Predictions of a model fitted to DFT for materials that may not exist.

Formula & Symmetry & Functional & Work function Φ [eV] \\
\hline
AuZr$_{2}$Co$_{9}$(10$\bar{1}$1) surface & R$\bar{3}$m & ML-r2SCAN & 4.0 \\
SrAu$_{6}$(001) surface & C2/c & ML-r2SCAN & 4.2 \\
ZrCu$_{2}$Zn(110) surface & Fm$\bar{3}$m & ML-r2SCAN+rVV10 & 4.1 \\
Zr$_{5}$F$_{3}$N(21$\bar{3}$0) surface & P6$_{3}$/mcm & ML-LDA & 3.4 \\